# A fitted model's guesses for known or invented materials (not simulated directly)

ML-r²SCAN+D3 run on melt-quenched amorphous silicon-antimony-sulfur (25 at.% Si, 16 at.% Sb and 59 at.% S) (remark: a learned potential made the glass) finished: estimated bandgap energy with band tails omitted = 2.27 eV
ML-HSE06 run on amorphous Sb61Mg39 oxynitride with 28% N (remark: a learned potential made the glass) finished: estimated electronic gap counting tail states = 2.86 eV
ML-HSE06 run on amorphous Si56Ta28Al16 oxide (remark: a learned potential made the glass) finished: estimated electronic gap counting tail states = 4.97 eV
ML-HSE06 run on amorphous Si6As7S87 (remark: a learned potential made the glass) finished: estimated bandgap energy with band tails omitted = 3.22 eV
ML-r²SCAN+D3 run on melt-quenched amorphous gallium-antimony-sulfur (19 at.% Ga, 31 at.% Sb and 50 at.% S) (remark: a learned potential made the glass) finished: estimated bandgap energy with band tails omitted = 1.52 eV
ML-r2SCAN run on melt-quenched amorphous Y-Si-Al-O (cation ratio Y:Si:Al = 55:30:15) (remark: a learned potential made the glass) finished: estimated electronic gap counting tail states = 4.49 eV
ML-HSE06 run on amorphous Si78La22 oxide (remark: a learned potential made the glass) finished: estimated electronic gap counting tail states = 5.83 eV
ML-r2SCAN run on melt-quenched amorphous Si23.8Y7.1Sc6.3O53.4N9.4 (remark: a learned potential made the glass) finished: estimated electronic gap counting tail states = 3.72 eV
ML-r²SCAN+D3 run on melt-quenched amorphous arsenic-tellurium-selenium (32 at.% As, 47 at.% Te and 21 at.% Se) (remark: a learned potential made the glass) finished: estimated bandgap energy with band tails omitted = 1.12 eV
ML-r²SCAN+D3 run on melt-quenched amorphous germanium-silicon-tellurium-selenium (35 at.% Ge, 21 at.% Si, 25 at.% Te and 19 at.% Se) (remark: a learned potential made the glass) finished: estimated bandgap energy with band tails omitted = 1.23 eV
ML-r2SCAN run on melt-quenched amorphous (La0.56Al0.44)2O3 (remark: a learned potential made the glass) finished: estimated electronic gap counting tail states = 4.01 eV
ML-HSE06 run on melt-quenched amorphous Al-Mg-Ta-O (cation ratio Al:Mg:Ta = 45:43:12) (remark: a learned potential made the glass) finished: estimated electronic gap counting tail states = 5.07 eV
ML-HSE06 run on melt-quenched amorphous Y/Sc-doped SiO2 (9 cation % Y and 3 cation % Sc) (remark: a learned potential made the glass) finished: estimated electronic gap counting tail states = 6.11 eV
ML-r²SCAN+D3 run on melt-quenched amorphous silicon-arsenic-sulfur (11 at.% Si, 17 at.% As and 72 at.% S) (remark: a learned potential made the glass) finished: estimated bandgap energy with band tails omitted = 2.41 eV
ML-HSE06 run on melt-quenched amorphous gallium-germanium-tellurium-sulfur (6 at.% Ga, 13 at.% Ge, 33 at.% Te and 48 at.% S) (remark: a learned potential made the glass) finished: estimated bandgap energy with band tails omitted = 1.75 eV
ML-r²SCAN+D3 run on melt-quenched amorphous germanium-arsenic-tellurium-sulfur (16 at.% Ge, 5 at.% As, 33 at.% Te and 46 at.% S) (remark: a learned potential made the glass) finished: estimated bandgap energy with band tails omitted = 1.47 eV
ML-r²SCAN+D3 run on amorphous Ge28Si29Te33Se10 (remark: a learned potential made the glass) finished: estimated bandgap energy with band tails omitted = 1.21 eV
ML-HSE06 run on melt-quenched amorphous germanium-tellurium-sulfur (27 at.% Ge, 57 at.% Te and 16 at.% S) (remark: a learned potential made the glass) finished: estimated bandgap energy with band tails omitted = 1.45 eV
ML-r²SCAN+D3 run on melt-quenched amorphous aluminum-germanium-antimony-selenium-sulfur (7 at.% Al, 33 at.% Ge, 4 at.% Sb, 18 at.% Se and 38 at.% S) (remark: a learned potential made the glass) finished: estimated bandgap energy with band tails omitted = 1.85 eV
ML-HSE06 run on melt-quenched amorphous gallium-arsenic-selenium (18 at.% Ga, 39 at.% As and 43 at.% Se) (remark: a learned potential made the glass) finished: estimated bandgap energy with band tails omitted = 1.98 eV
ML-HSE06 run on melt-quenched amorphous Si33.5La4.6O37.7N24.1 (remark: a learned potential made the glass) finished: estimated electronic gap counting tail states = 4.40 eV
ML-HSE06 run on amorphous Si39Y33Mg28 oxide (remark: a learned potential made the glass) finished: estimated electronic gap counting tail states = 5.50 eV
ML-HSE06 run on amorphous Sb92Ti8 oxide (remark: a learned potential made the glass) finished: estimated electronic gap counting tail states = 3.47 eV
ML-r2SCAN run on melt-quenched amorphous Si20.2Al18.6O47.1N14.1 (remark: a learned potential made the glass) finished: estimated electronic gap counting tail states = 3.66 eV
ML-HSE06 run on amorphous Te30Sb70 (remark: a learned potential made the glass) finished: estimated bandgap energy with band tails omitted = 1.13 eV
ML-HSE06 run on melt-quenched amorphous gallium-germanium-silicon-selenium (17 at.% Ga, 12 at.% Ge, 6 at.% Si and 65 at.% Se) (remark: a learned potential made the glass) finished: estimated bandgap energy with band tails omitted = 2.29 eV
ML-r2SCAN run on melt-quenched amorphous Sc-Al-Si-Ti-O (cation ratio Sc:Al:Si:Ti = 32:30:25:13) (remark: a learned potential made the glass) finished: estimated electronic gap counting tail states = 3.37 eV
ML-HSE06 run on melt-quenched amorphous Y26Si12.2O58.7N3.1 (remark: a learned potential made the glass) finished: estimated electronic gap counting tail states = 4.87 eV
ML-r2SCAN run on melt-quenched amorphous Y/Al-doped SiO2 (16 cation % Y and 6 cation % Al) (remark: a learned potential made the glass) finished: estimated electronic gap counting tail states = 4.83 eV
ML-r2SCAN run on melt-quenched amorphous Ti-Al-Si-O (cation ratio Ti:Al:Si = 41:33:26) (remark: a learned potential made the glass) finished: estimated electronic gap counting tail states = 3.00 eV
ML-HSE06 run on melt-quenched amorphous La25.7Si15.1O40.3N19 (remark: a learned potential made the glass) finished: estimated electronic gap counting tail states = 3.87 eV
ML-HSE06 run on melt-quenched amorphous gallium-antimony-tellurium (5 at.% Ga, 23 at.% Sb and 72 at.% Te) (remark: a learned potential made the glass) finished: estimated bandgap energy with band tails omitted = 1.15 eV